In place of calculations or measurements, all entries below give a machine-learned model's estimate of what the named method would yield. Some random noise has been added.

Based on ML-predicted r2SCAN, the bulk-to-interface segregation energy for one Li atom in an interstitial position at the plane of contact between Nb3Rh and Si(001) (remark: an idealized interface) is estimated at -0.9 eV.
[ML-predicted r2SCAN] The segregation energy per atom (most stable interface position minus a position inside the semiconductor) for Hf at an interstitial site in the interfacial region of MgIn/Si(001) (remark: an idealized interface) is -1.9 eV.
In the case of Nb5Si3 on SiGe(001) with one Mo atom in an interstitial position at the interface (remark: an idealized interface), the bulk-to-interface segregation energy from ML-predicted r2SCAN is about -2.9 eV.
In the case of Te at a site normally held by Ge at the TiSi2/Ge(110) interface (remark: an idealized interface), the interface segregation energy (lowest-energy interface site minus semiconductor bulk site) from ML-predicted r2SCAN is -2.4 eV.
The ML-predicted r2SCAN prediction for the solute segregation energy (energy with the dopant at its preferred interface site less that with it in the semiconductor) of substitutional Be where ZrGe (FeB type) meets Si(111) (remark: an idealized interface) is about -2.59 eV.
For the segregation energy of Al at a site normally held by Si at the boundary between Si(110) and a film of Ni3Ge (remark: an idealized interface), ML-predicted r2SCAN yields -1.3 eV.
ML-predicted r2SCAN predicts the segregation energy (final minus initial energy as the dopant leaves the semiconductor interior for the best interface site) for interstitial Cl at the interface between FeGe (FeSi type) and Ge(110) (remark: an idealized interface) to be about -3.2 eV.
Modelling a substitutional B atom located at the Si(001)/amorphous Si0.7Ge0.3O2 boundary (remark: an idealized interface; a learned potential made the glass) with ML-predicted r2SCAN, one finds that the dopant segregation energy (best interface site relative to the semiconductor interior, negative if the interface is preferred) is -1.0 eV.
ML-predicted r2SCAN puts the interface segregation energy for a single Mo interstitial at the Si(001) face beneath a layer of Cu (remark: an idealized interface) at -1.8 eV.
For an interface between Y5Ge3 and Si(001) containing the Bi_Si substitutional defect (remark: an idealized interface), ML-predicted r2SCAN gives the interface segregation energy (lowest-energy interface site minus semiconductor bulk site) as about -1.18 eV.
In the ML-predicted r2SCAN description of the Er3Si5 (AlB2 type with ordered vacancies)/Ge(001) heterointerface hosting interstitial Ti (remark: an idealized interface), the solute segregation energy (energy with the dopant at its preferred interface site less that with it in the semiconductor) is -2.1 eV.
For the Ga_Ge substitutional defect at the junction of Cd and Ge(001) (remark: an idealized interface), the segregation energy per atom (most stable interface position minus a position inside the semiconductor) expected from ML-predicted r2SCAN is -0.31 eV.
For an interstitial Zr atom at the Si(110) face beneath a layer of Au (remark: an idealized interface), the ML-predicted r2SCAN segregation energy per atom (most stable interface position minus a position inside the semiconductor) is -3.3 eV.
The ML-predicted r2SCAN number for the interface segregation energy (referenced to the dopant inside the semiconductor, negative if the best interface site attracts it) of one Ni atom in an interstitial position at the interface that Si(110) forms with VPt2 (remark: an idealized interface) is -1.16 eV.
The table lists the ML-predicted r2SCAN dopant segregation energy (best interface site relative to the semiconductor interior, negative if the interface is preferred) for an interstitial Li atom at the junction of amorphous Zr0.6Tm0.4O1.54N0.17 and Si(001) (remark: an idealized interface; a learned potential made the glass) as -3.2 eV.
The segregation energy (best interface site versus semiconductor bulk, negative values favour pile-up) for a substitutional Te atom sitting between the ScGa2 (relaxed from COD 1523235) film and the Si(001) surface (remark: an idealized interface), according to ML-predicted r2SCAN, is -1.6 eV.
For the amorphous Ta0.7La0.3O2.2/Si(001) interface with an extra Hf atom between lattice sites (remark: an idealized interface; a learned potential made the glass), the segregation energy per atom (most stable interface position minus a position inside the semiconductor) expected from ML-predicted r2SCAN is -4.1 eV.
